Estimated by a model fitted to DFT

2H-WS2, defect pair of W-site Ga and Ni in an interstitial position by ML-predicted HSE06 hybrid DFT → association energy (positive = bound) for Ga_W^{2-} + Ni_i^{0} -> (Ga_W-Ni_i)^{2-} 1.13 eV
GaN, defect pair of Ga-site Mo and Ga-site Ti by estimated HSE06 hybrid DFT → association energy (positive = bound) for Fermi level at the conduction band minimum 0.41 eV
bixbyite In2O3 (Ia-3), interstitial Fe next to interstitial H by ML-HSE06 hybrid DFT → association energy (positive = bound) for Fe_i^{0} + H_i^{+} -> (Fe_i-H_i)^{+} 0.28 eV
ceria (CeO2) (Fm-3m, No. 225), defect pair of Ce-site Sc and C in an interstitial position by ML-HSE06 hybrid DFT → association energy (positive = bound) for Sc_Ce^{-} + C_i^{4+} -> (Sc_Ce-C_i)^{3+} 1.78 eV
ordered Hf0.5Zr0.5O2 (Pc, No. 7), defect pair of Zr-site Na and Hf-site W, ordered alloy structure by estimated HSE06 hybrid DFT → association energy (positive = bound) for neutral pair from neutral constituents 4.84 eV
4H-SiC, defect pair of a C-on-Si antisite defect and Si-site Y by ML-HSE06 hybrid DFT → association energy (positive = bound) for Fermi level at the conduction band minimum 0.46 eV
C-type Y2O3, defect pair of Y-site Zn and Be in an interstitial position by ML-HSE06 hybrid DFT → association energy (positive = bound) for Zn_Y^{-} + Be_i^{0} -> (Zn_Y-Be_i)^{-} 1.3 eV
alpha-quartz GeO2, defect pair of Ge-site Ta and F in an interstitial position by ML-HSE06 hybrid DFT → association energy (positive = bound) for Ta_Ge^{+} + F_i^{-} -> (Ta_Ge-F_i)^{0} 1.38 eV